Estimated by a model fitted to DFT

{"formula": "MoSi2(101) (I4/mmm)/SrSe(100) (Fm-3m)", "xc": "ML-r²SCAN+rVV10", "remark": "this method failed a lab check: work of separation", "work of separation (WoS) [J/m²]": 0.8}
{"formula": "HfMo2(111) (Fd-3m)/PtIn2(110) (Fm-3m)", "xc": "ML-r²SCAN+rVV10", "work of separation (WoS) [J/m²]": 3.22}
{"formula": "HfC(001)/Ba(110) interface", "xc": "ML-r²SCAN+rVV10", "remark": "this method has passed no lab check, and failed one on pairs that react", "interfacial cleavage energy [J/m²]": 1.26}
{"formula": "Nb2GaC(0001) (P63/mmc)/MgAu(100) (Pm-3m)", "xc": "ML-r²SCAN+rVV10", "work of separation (WoS) [J/m²]": 3.29}
{"formula": "V5Si3(101) (I4/mcm)/Ti6O(10-10) (P-31c)", "xc": "ML-r²SCAN+rVV10", "work of separation (WoS) [J/m²]": 4.76}
{"formula": "Cu2SnTe3(010) (Imm2)/RuAl(111) (Pm-3m)", "xc": "ML-r²SCAN+rVV10", "work of separation (WoS) [J/m²]": 2.71}
{"formula": "Ir(111) (Fm-3m)/KPrTe2(0001) (R-3m)", "xc": "ML-r²SCAN+rVV10", "remark": "this method failed a lab check: work of separation", "work of separation (WoS) [J/m²]": 0.6}
{"formula": "P-6m2 MoP(10-10) on I4/mcm W5Si3(100)", "xc": "ML-r²SCAN+rVV10", "work of separation (WoS) [J/m²]": 2.38}
{"formula": "Sr(10-10) (P63/mmc)/LiTl(100) (Pm-3m)", "xc": "ML-r²SCAN+rVV10", "work of separation (WoS) [J/m²]": 1.29}
{"formula": "Ti3AlN(100) (Pm-3m)/KSnAs(10-10) (P63mc)", "xc": "ML-r²SCAN+rVV10", "remark": "this method failed a lab check: work of separation", "work of separation (WoS) [J/m²]": 1.52}
{"formula": "Co2FeSi(111) (Fm-3m)/TaGe2(10-10) (P6222)", "xc": "ML-r²SCAN+rVV10", "work of separation (WoS) [J/m²]": 4.42}
{"formula": "P42/nmc HfO2(100) on R3m Sb2TeSe2(0001)", "xc": "ML-r²SCAN+rVV10", "work of separation (WoS) [J/m²]": 0.48}
{"formula": "Ca-ended CaSnO3(010)/AgMg(110) interface", "xc": "ML-r²SCAN+rVV10", "remark": "this method failed a lab check: a work of adhesion's change between two substrates", "interfacial cleavage energy [J/m²]": 1.08}
{"formula": "YZn(111) (Pm-3m)/Li(100) (Im-3m)", "xc": "ML-r²SCAN+rVV10", "work of separation (WoS) [J/m²]": 1.59}
{"formula": "Ta4AlC3(0001) (P63/mmc)/ZrGe2(010) (Cmcm)", "xc": "ML-r²SCAN+rVV10", "work of separation (WoS) [J/m²]": 4.46}
{"formula": "Pd7Se2(001) (P21/c)/Au(111) (Fm-3m)", "xc": "ML-r²SCAN+rVV10", "work of separation (WoS) [J/m²]": 2.08}
{"formula": "Hf5Ge3(10-11) (P63/mcm)/Pm(0001) (P63/mmc)", "xc": "ML-r²SCAN+rVV10", "work of separation (WoS) [J/m²]": 2.66}
{"formula": "P213 CoSi(110) on Fm-3m Th(111)", "xc": "ML-r²SCAN+rVV10", "work of separation (WoS) [J/m²]": 3.38}
{"formula": "Pt(110) (Fm-3m)/LiI(110) (Fm-3m)", "xc": "ML-r²SCAN+rVV10", "remark": "this method failed a lab check: work of separation", "work of separation (WoS) [J/m²]": 1.17}
{"formula": "Ti3Al(0001) (P63/mmc)/TaGe2(0001) (P6222)", "xc": "ML-r²SCAN+rVV10", "work of separation (WoS) [J/m²]": 4.49}
{"formula": "Ni3P(100) (I-4)/RbLaS2(10-14) (R-3m)", "xc": "ML-r²SCAN+rVV10", "remark": "this method failed a lab check: work of separation", "work of separation (WoS) [J/m²]": 1.36}
{"formula": "NdZn(110) (Pm-3m)/CdTe(110) (F-43m)", "xc": "ML-r²SCAN+rVV10", "remark": "this method failed a lab check: work of separation", "work of separation (WoS) [J/m²]": 1.4}
{"formula": "Os(0001) (P63/mmc)/TaAs2(20-1) (C2/m)", "xc": "ML-r²SCAN+rVV10", "work of separation (WoS) [J/m²]": 3.3}
{"formula": "Pm-3m NiAl(110) on P63/mmc Tl(10-10)", "xc": "ML-r²SCAN+rVV10", "work of separation (WoS) [J/m²]": 1.39}
{"formula": "LaRu2(110) (Fd-3m)/PbTi3O7(100) (P21/m)", "xc": "ML-r²SCAN+rVV10", "remark": "this method failed a lab check: work of separation", "work of separation (WoS) [J/m²]": 1.97}
{"formula": "I4/mmm Ca4As2O(101) on P-3m1 Nd2O2Se(0001)", "xc": "ML-r²SCAN+rVV10", "work of separation (WoS) [J/m²]": 0.86}
{"formula": "YSi2(001) (I41/amd)/CdCl2(0001) (R-3m)", "xc": "ML-r²SCAN+rVV10", "remark": "this method failed a lab check: work of separation", "work of separation (WoS) [J/m²]": 0.27}
{"formula": "Pm-3n Mo3Ga(100) on I41/amd YSi2(001)", "xc": "ML-r²SCAN+rVV10", "work of separation (WoS) [J/m²]": 3.64}
{"formula": "YRh2(110) (Fd-3m)/Co(10-10) (P63/mmc)", "xc": "ML-r²SCAN+rVV10", "work of separation (WoS) [J/m²]": 3.36}
{"formula": "P63/m Ti3Se4(11-20) on P213 PdGa(100)", "xc": "ML-r²SCAN+rVV10", "work of separation (WoS) [J/m²]": 0.75}
{"formula": "SrCl2(111) (Fm-3m)/PbS(111) (Fm-3m)", "xc": "ML-r²SCAN+rVV10", "work of separation (WoS) [J/m²]": 0.17}
{"formula": "P-6m2 WC(10-10) on Fd-3m ZnAl2O4(111)", "xc": "ML-r²SCAN+rVV10", "remark": "this method failed a lab check: work of separation", "work of separation (WoS) [J/m²]": 1.56}